Properties predicted by machine learning for possibly hypothetical materials (not first-principles results).

## Ag2CdSnS4 in I-42m, N on S's site, in the growth that favours it most
ML-r²SCAN with HSE06 band edges results
remark: further charges may be stable
ΔH_f (E_F = E_VBM + E_g/2): 3.62 eV

## ordered Mg0.5Hg0.5Se in P-4m2, #115, substitutional Al impurity at the Mg site, in the growth environment that most promotes this defect
ML-r²SCAN+rVV10 with HSE06 band edges results
remark: further charges may be stable
ΔH_f (E_F = E_VBM + E_g/2): -0.42 eV